Estimated by a model fitted to DFT

- TbHg(100) deposited on YCu5(0001): ML-predicted r2SCAN+rVV10 work of separation 2.87 J/m²
- zirconium(10-11) deposited on cadmium germanium arsenide (100): ML-predicted r2SCAN+rVV10 (remark: this method failed a lab check: work of separation) work of separation 3.03 J/m²
- thallium bromide (110) deposited on silver chloride (100): ML-predicted r2SCAN+rVV10 work of separation 0.53 J/m²
- tin(101) deposited on zinc cyanamide (110): ML-predicted r2SCAN+rVV10 (remark: this method failed a lab check: work of separation) work of separation 0.49 J/m²
- KErTe2(0001) deposited on tin sesquisulfide (001): ML-predicted r2SCAN+rVV10 work of separation 0.38 J/m²
- body-centered cubic tungsten(100) deposited on Ti2InN(0001): ML-predicted r2SCAN+rVV10 work of separation 5.1 J/m²
- BaAg5(10-10) deposited on actinium(111): ML-predicted r2SCAN+rVV10 work of separation 2.01 J/m²
- dihafnium silicide (101) deposited on Y2BiO2(103): ML-predicted r2SCAN+rVV10 work of separation 1.98 J/m²
- lead(001) on a PtCoO2(01−12) (delafossite type) substrate: ML-predicted r2SCAN+rVV10 (remark: this method has passed no lab check, and failed one on pairs that react) work of separation 1.34 J/m²
- R-3m KErS2(10-14) on Pm-3m BaSnO3(100): ML-predicted r2SCAN+rVV10 work of separation 1.68 J/m²
- Nb4O5(100) deposited on HfMo2(110): ML-predicted r2SCAN+rVV10 work of separation 3.87 J/m²
- zirconium monosulfide (001) deposited on cobalt sulfarsenide (010): ML-predicted r2SCAN+rVV10 (remark: this method failed a lab check: work of separation) work of separation 0.65 J/m²
- ZrMo2(111) deposited on TmIn3(100): ML-predicted r2SCAN+rVV10 work of separation 3.5 J/m²
- molybdenum monocarbide (11-20) deposited on hafnium dihydride (101): ML-predicted r2SCAN+rVV10 work of separation 3.63 J/m²
- scandium trialuminide (110) deposited on scandium dodecaboride (110): ML-predicted r2SCAN+rVV10 work of separation 3.68 J/m²
- ruthenium aluminide (111) deposited on Ca2PI(0001): ML-predicted r2SCAN+rVV10 (remark: this method failed a lab check: work of separation) work of separation 0.88 J/m²
- dicobalt boride (211) deposited on cubic lanthanum(100): ML-predicted r2SCAN+rVV10 work of separation 3.78 J/m²
- boron phosphide (110) deposited on Cs2HgO2(001): ML-predicted r2SCAN+rVV10 work of separation 0.4 J/m²
- Pd3B(001) deposited on iridium oxide (100): ML-predicted r2SCAN+rVV10 work of separation 2.55 J/m²
- niobium phosphide (001) deposited on CaZnF4(001): ML-predicted r2SCAN+rVV10 (remark: this method failed a lab check: work of separation) work of separation 1.75 J/m²
- silver aluminum sulfide (101) deposited on Ag2ZnSiS4(010): ML-predicted r2SCAN+rVV10 work of separation 0.46 J/m²
- P4/mmm CoPt(100) on P63mc CdS(11-20): ML-predicted r2SCAN+rVV10 (remark: this method failed a lab check: work of separation) work of separation 1.5 J/m²
- zirconium tritelluride (001) deposited on zirconium nitride (100): ML-predicted r2SCAN+rVV10 work of separation 1.26 J/m²
- yttrium scandate (100) deposited on Cu2SiSe3(010): ML-predicted r2SCAN+rVV10 work of separation 1.35 J/m²